ML-r²SCAN predicts that SrFeAlN (space group No. 129) has a permittivity at 633 nm (ε1) of 0.1. ML-r²SCAN gives Pd₆Au₅Sn (space group No. 71) a Poisson ratio of 0.386.